These calculated values have been blurred a little, so none is exact

compound & system & theory & remark & binding energy with the Fermi level at the host's own trapped hole's level [eV] \\
\hline
monoclinic Ga2O3 & vacancy on the Ga sublattice and In substituting for Ga side by side & approximate HSE06 & In_Ga–v_Ga(+1) can rearrange into a lower defect; In_Ga–v_Ga can rearrange into a lower defect; the host may rearrange around In_Ga–v_Ga(+1); v_Ga(+2) can rearrange into a lower defect; the host may rearrange around v_Ga(+2); v_Ga can rearrange into a lower defect & -1.29 \\